These calculated values have been blurred a little, so none is exact

compound	space group	case	method	remark	result
beta-Ga2O3	C2/m	Al on Ga's site next to Ca on Ga's site	approximate hybrid DFT (HSE06)	-	complex binding energy (positive if bound) for (Al_Ga–Ca_Ga)^+ from Al_Ga^0 + Ca_Ga^+ 0.07 eV
monoclinic HfO2	P21/c	Mg on Hf's site next to Ta on Hf's site	approximate hybrid DFT (HSE06)	-	(2-/-) CTL above the VBM 5.2 eV
carbon	Fd-3m	Ge–C defect pair (Ge_C–C_i)	approximate hybrid DFT (HSE06)	-	complex binding energy (positive if bound) for (Ge_C–C_i)^0 from Ge_C^0 + C_i^0 1.17 eV
4H-carborundum	-	N–O defect pair (N_i–O_i)	approximate hybrid DFT (HSE06)	N_i–O_i can rearrange into a lower defect; N_i can rearrange into a lower defect	complex binding energy (positive if bound) for (N_i–O_i)^2+ from N_i^+ + O_i^+ 2.23 eV
cubic scandium(III) oxide	Ia-3	F–vacancy defect pair (FO–VSc)	approximate hybrid DFT (HSE06)	at or just beyond a band edge in HSE06	(4-/2-) CTL above the VBM 5.47 eV
molybdenite (molybdenum(IV) sulfide)	P63/mmc	F–N defect pair (FS–NS)	approximate hybrid DFT (HSE06)	-	complex binding energy (positive if bound) for (F_S–N_S)^0 from F_S^+ + N_S^- 0.85 eV
monoclinic ZrO2	P21/c	Al on Zr's site next to Sr on Zr's site	approximate hybrid DFT (HSE06)	the host may rearrange around Al_Zr–Sr_Zr(0); the host may rearrange around Al_Zr(+1); the host may rearrange around Sr_Zr(+2)	complex binding energy (positive if bound) for Fermi level at the host's own trapped hole's level 0.69 eV
alpha-SnO	P4/nmm	F on O's site next to Y on Sn's site	approximate hybrid DFT (HSE06)	F_O–Y_Sn(+2) has rearranged away from the named sites	complex binding energy (positive if bound) for Fermi energy at the valence band edge 0.31 eV
gallium mononitride	-	Sc–vacancy defect pair (ScGa–VGa)	approximate hybrid DFT (HSE06)	Sc_Ga–v_Ga can rearrange into a lower defect	complex binding energy (positive if bound) for (Sc_Ga–v_Ga)^0 from Sc_Ga^0 + v_Ga^0 -0.01 eV
BN	F-43m	C on B's site next to a vacancy of B	approximate hybrid DFT (HSE06)	-	complex binding energy (positive if bound) for (C_B–v_B)^0 from C_B^+ + v_B^- 1.32 eV
indium monophosphide	-	interstitial vanadium diffusion, q = +2, unpaired electrons: 3	approximate DFT (r2SCAN)	-	3D migration energy barrier E_m 1.21 eV
fluorite-type calcium difluoride	-	interstitial C diffusion, q = -2, unpaired electrons: 2	approximate hybrid DFT (HSE06)	In r2SCAN a form with the displaced host atom further from the guest, or the host further rearranged, lies up to 0.3 eV below the lowest compact form	migration barrier in the (1 1 1) plane 0.47 eV
tetragonal strontium titanium oxide	-	La–La defect pair (LaSr–LaSr)	approximate hybrid DFT (HSE06)	sensitive to the host's soft mode; the perfect host can distort, which the reference lacks	complex binding energy (positive if bound) for (La_Sr–La_Sr)^2+ from La_Sr^+ + La_Sr^+ -0.24 eV
wurtzite beryllium monoxide	-	F–Li defect pair (FO–LiBe)	approximate hybrid DFT (HSE06)	-	(0/+) CTL above the VBM 0.34 eV
aluminium nitride	-	Ge–vacancy defect pair (GeAl–VN)	approximate hybrid DFT (HSE06)	Ge_Al–v_N(-4) may not be converged	complex binding energy (positive if bound) for Fermi energy at the conduction band edge 3.5 eV
rutile tin(IV) oxide	-	Sb–Ta defect pair (SbSn–TaSn)	approximate hybrid DFT (HSE06)	-	complex binding energy (positive if bound) for neutral pair from neutral constituents -0.04 eV
YOF	R-3m	Mn migration by the interstitial mechanism, rhombohedral, charge +3, unpaired electrons: 4	approximate DFT (r2SCAN)	r2SCAN's barrier changed by +0.32 eV from the smaller supercell to the larger, so it may not be converged in the cell's size; In r2SCAN a form with the displaced host atom further from the guest, or the host further rearranged, lies up to 0.4 eV below the lowest compact form; In r2SCAN the search met a form with two or more host atoms on other elements' sites, 2.9 eV under the path's top; The r2SCAN search in 96 sites also met a path whose top is at only about 2.0 eV; The lowest form's or the saddle's largest moves, in the smaller cell and then in HSE06, add up to over 0.8 Å, so HSE06's value is less sure	migration barrier in the (0 0 1) plane 2.8 eV
A-lanthanum(III) oxide	-	Hf–vacancy defect pair (HfLa–VO)	approximate hybrid DFT (HSE06)	-	complex binding energy (positive if bound) for (Hf_La–v_O)^+ from Hf_La^+ + v_O^0 0.38 eV
cubic Y2O3	Ia-3	Hf on Y's site next to Si on Y's site	approximate hybrid DFT (HSE06)	-	complex binding energy (positive if bound) for (Hf_Y–Si_Y)^- from Hf_Y^0 + Si_Y^- 1.36 eV
WSe2	P63/mmc	N migration by the interstitial mechanism, bulk 2H, charge 0, unpaired electrons: 1	approximate DFT (r2SCAN)	-	migration barrier in the (0 0 1) plane 1.97 eV
ordered Hf0.5Zr0.5O2	Pc	Ga–Sr defect pair (GaHf–SrHf), an ordered alloy	approximate hybrid DFT (HSE06)	the host may rearrange around Ga_Hf–Sr_Hf(0); the host may rearrange around Ga_Hf–Sr_Hf(-1)	(-/0) CTL above the VBM 0.87 eV
zinc-blende Si0.5Ge0.5	-	Ga–Ga defect pair (GaSi–GaSi), an ordered alloy	approximate hybrid DFT (HSE06)	-	complex binding energy (positive if bound) for (Ga_Si–Ga_Si)^0 from Ga_Si^- + Ga_Si^- + 2 h⁺ 0.35 eV
Ge	Fd-3m	Pd migration by the interstitial mechanism, diamond-cubic, charge 0	approximate DFT (r2SCAN)	-	3D migration energy barrier E_m 0.3 eV
zinc monoselenide	-	Al–H defect pair (Al_Zn–H_i)	approximate hybrid DFT (HSE06)	-	complex binding energy (positive if bound) for (Al_Zn–H_i)^0 from Al_Zn^+ + H_i^- 1.19 eV